Task: estimate the ML-DFT (r2SCAN) result for CsInTiO4 [P4/nmm].
Answer: electron mass (in the ab plane) 0.60 m_e

Task: estimate the ML-r2SCAN+rVV10 result for RbScSe₂ [R3̄m].
Answer: electron mass (in the ab plane) 0.58 m_e

Q: What does ML-r2SCAN+rVV10 give for KBa₄Bi₃Se [I4/mcm]?
A: The electron mass (in the ab plane) is 1.21 m_e.

Task: estimate the ML-DFT (r2SCAN) result for RbMnH₃ [P6₃/mmc].
Answer: electron mass (in the ab plane) 1.47 m_e

Q: What does ML-DFT (r2SCAN) give for CaYb(OH)₂Se₂ [P3m1]?
A: The electron mass (in the ab plane) is 1.41 m_e.

Q: What does ML-DFT (r2SCAN) give for YAlS3 [R-3]?
A: The electron mass (in the ab plane) is 0.95 m_e.

Task: estimate the ML-DFT (r2SCAN) result for Cs₃Zn₂PdF₉ [P3̄m1].
Answer: electron mass (in the ab plane) 3.2 m_e

Task: estimate the ML-DFT (r2SCAN) result for Fr3Na2F9 [P-3m1].
Answer: electron mass (in the ab plane) 14.2 m_e

Task: estimate the ML-r2SCAN+rVV10 result for Fr₃Ag₃As₂ [R3̄m].
Answer: electron mass (in the ab plane) 0.274 m_e

Q: What does ML-r2SCAN+rVV10 give for Rb₂TcBrCl₅ [I4mm]?
A: The electron mass (in the ab plane) is 2.72 m_e.

Task: estimate the ML-DFT (r2SCAN) result for SrAuF₄ [I4/mcm].
Answer: electron mass (in the ab plane) 28.0 m_e

Task: estimate the ML-r2SCAN+rVV10 result for SrLaPSe [R3m].
Answer: electron mass (in the ab plane) 0.38 m_e